Task: estimate the ML-r²SCAN+rVV10 result for BaCaMgAsP (Cmc21) (remark: without LO-TO splitting).
Answer: highest phonon wavenumber at q = 0 (without LO–TO splitting) 318 1/cm